Surrogate-model predictions (not simulated directly).

Q: What does ML-r2SCAN give for CSb3 [P-31m, No. 162]?
A: The B0 is 30.6 GPa.

Q: What does ML-r2SCAN+rVV10 give for CdGe3Ir2Se5 [C2, No. 5]?
A: The B0 is 95 GPa.